Task: estimate the ML-HSEsol result for TiAlNaSe<sub>4</sub> in I-4, tetragonal.
Answer: estimated energy gap including spin-orbit interaction 2.5 eV

Task: estimate the ML-r²SCAN+U result for Fe<sub>5</sub>PrB<sub>6</sub>O<sub>16</sub> in P1, triclinic.
Answer: elastic stiffness constant C<sub>33</sub> 204 GPa